Estimates, from a fitted model

For each compound: ML-estimated characteristic Debye temperature [K]; ML-estimated bulk modulus [GPa]
CI3: 110 9.0
Ge2Na: 255 37.2
Re2Te8W4: 148 41.9
AgScTe2: 184 46.8
Ir0.9Pt0.1Te2: 202 82
VYH2O5: 441 77
Co1.65Fe0.35CrGa [F-43m, #216]: 394 184
LaNdSeSO [P4/nmm, #129]: 270 78
Ti5SiP2: 519 151
Co2Pd2I: 215 91
NbNi2Zn: 266 169
CuIr2Te3.7S0.3: 161 83
Mn6Co25Se27: 256 69
Sm1.94Nd0.06Zr2O7: 510 167
Y17Se15: 247 79
PdB2: 489 225
KIn [I41/acd, #142]: 165 17.3
RbBaF3: 245 38.0
Nb4GaC3 [P63/mmc, #194]: 569 225
La2Ni2Ge: 221 73
Mg5Rh2Al4 [Pbam, #55]: 416 87
La2Tb5Te2Rh2: 174 59
Ir0.92Pt0.08Te2: 202 83
Cu0.52Ni0.48: 394 161
LiAg2Si: 279 84
SmSi2Cu2: 422 112
ErRhBi: 199 108
HfIrAs: 282 200
CuBi3: 119 39.5
MgSb2Pb5O11: 271 76
PrIr2Pb20: 114 47.7
Mn3Ge2Te6: 156 28.3